Machine-learning estimates, not calculations

Within ML-DFT-HSE06, a pair made of Li in an interstitial position and substitutional B on the Si site in 3C-carborundum is found to have a pair binding energy (B_Si^{-1} + Li_i^{+1} ⇌ (B_Si-Li_i)^{0}, energy cost of separating the pair) of 1.03 eV.

A pair made of substitutional Mo on the Ga site and substitutional Mg on the Ga site in beta-gallium sesquioxide (C2/m) was studied in ML-DFT-HSE06, where its pair binding energy (neutral defects, energy cost of separating the pair) equals 2.84 eV.